Estimated by a model fitted to DFT

According to estimated DFT-HSE06, Re on Hf's site next to W on Hf's site in monoclinic HfO2 [P21/c] (remark: shallow levels aren't counted) has a transition level ε(2−/3−) measured from the VBM of 5.29 eV.